ML estimates for possibly hypothetical materials

compound; theory; remark; n-type Schottky barrier [eV]
ML WSi₂N₄ in contact with 1T-TaS₂; ML-r2SCAN+rVV10 with HSE06 band edges; this method failed a lab check; 2.18
ML HfS₂ in contact with TiSe₂; ML-r2SCAN+rVV10 with HSE06 band edges; this method failed a lab check; 0.58
ML antimonene in contact with HfN(100); ML-r2SCAN+rVV10 with HSE06 band edges; this method failed a lab check; 0.64
ML antimonene in contact with Ti(112̄0); ML-r2SCAN+rVV10 with HSE06 band edges; this method failed a lab check; 1.27